Estimated by a model fitted to DFT

We ran estimated HSE06 on a nearest-neighbor pair of Ca replacing a Hf atom and Br on the O site in monoclinic HfO2 in P21/c and found that its association energy for Br_O(+1) + Ca_Hf(-2) → Br_O–Ca_Hf(-1) is 1.04 eV.
We ran surrogate HSE06 on the Si_Ge-W_Ge pair in alpha-quartz GeO2 and found that its association energy for Si_Ge(0) + W_Ge(+1) → Si_Ge–W_Ge(+1) is 0.08 eV.
When the nearest-neighbour configuration of a single Be atom replacing Al and substitutional Y on the Al site in α-Al2O3 is calculated with ML-estimated HSE06, the binding energy of the complex formed via Be_Al(0) + Y_Al(0) → Be_Al–Y_Al(0) is 0.51 eV.
We ran surrogate HSE06 on Nb on Si's site next to interstitial Cu in low quartz (SiO2) and found that its association energy for Nb_Si(0) + Cu_i(-1) → Nb_Si–Cu_i(-1) is 1.42 eV.
We ran ML-HSE06 on an Ag_B substitution paired with O on the N site in BN in F-43m and found that its binding energy (positive if they attract) (Ag_B(0) + O_N(+1) → Ag_B–O_N(+1)) is 1.69 eV.
When Hf in place of one Zr atom paired with substitutional Lu on the Zr sublattice in monoclinic ZrO2 is calculated with surrogate HSE06, the reaction energy gain for Hf_Zr(0) + Lu_Zr(0) → Hf_Zr–Lu_Zr(0) is 0 eV.
We ran ML-estimated HSE06 on a nearest-neighbor pair of phosphorus replacing a gallium atom and a beryllium atom occupying a gallium site in β-Ga2O3 and found that its binding energy at E_F = mid-gap is 0.95 eV.
We ran ML-HSE06 on Zn on C's site next to interstitial Fe in 4H-SiC and found that its binding energy (attraction positive) for Zn_C(-2) + Fe_i(+1) → Zn_C–Fe_i(-1) is 1.67 eV.
When one Nb atom in place of a host In atom adjacent to one Mn atom in place of a host Zn atom in crystalline InGaZnO4, with Ga and Zn ordered in rows is calculated with estimated HSE06, the binding energy of the neutral pair is 0.09 eV.
We ran ML-HSE06 on Te in place of one Sb atom paired with an O interstitial in cubic GaSb and found that its Fermi-level-dependent binding energy at the valence band's top is 0.17 eV.
When the F_As-Mg_Ga complex in cubic GaAs is calculated with ML-estimated HSE06, the energy lowering upon pairing, F_As(+1) + Mg_Ga(-1) → F_As–Mg_Ga(0) is 1.35 eV.
We ran ML-HSE06 on interstitial Cr beside B in place of one Si atom in β-Si3N4 and found that its energy lowering upon pairing, B_Si(-1) + Cr_i(-1) → B_Si–Cr_i(-2) is -0.03 eV.
We ran ML-predicted HSE06 on a complex of the Cu interstitial and substitutional Cd on the In site at nearest-neighbour separation in zinc-blende InP and found that its fixed-charge binding energy for Cd_In(-1) + Cu_i(+1) → Cd_In–Cu_i(0) is 0.48 eV.
We ran surrogate HSE06 on a complex of a Ca atom occupying an Al site and Mn on the Al site in wurtzite AlN and found that its binding energy for Ca_Al(-1) + Mn_Al(-1) → Ca_Al–Mn_Al(-2) is -0.51 eV.
When As on O's site next to Sn on Cu's site in Cu2O in Pn-3m is calculated with ML-predicted HSE06, the binding energy (Fermi level at mid-gap) is 0.99 eV.
When the vanadium interstitial next to the Be interstitial in alpha-Ge is calculated with ML-predicted HSE06 hybrid DFT, the complex binding energy (positive means attraction) for Beᵢ⁰ + vanadiumᵢ⁰ → (Beᵢ-vanadiumᵢ)⁰ is 1.11 eV.